Machine-learning estimates for materials that may not exist.

Fr$_2$AsH$_7$ [No. 225]
functional: ML-r²SCAN+rVV10
energy of formation: -0.20 eV per atom